Task: estimate the ML-r²SCAN+rVV10 result for CuRhSr<sub>2</sub> [R3m].
Answer: shear modulus μ 12.1 GPa